formula	symmetry	case	theory	remark	VBM depth below vacuum [eV]
DyMoO4F	P21/c	(010) surface, from the bulk band edges	ML-r²SCAN	4f levels left out	8.84
CaF2	P42/mnm	(100) surface, from the bulk band edges	ML-HSE06	-	10.45
Tl3SiMoSF8 (100)	No. 14	from the bulk band edges	ML-HSE06	-	5.55
Rb12Lu2HgB27S31 (10-1)	No. 8	from the bulk band edges	ML-HSE06	-	4.39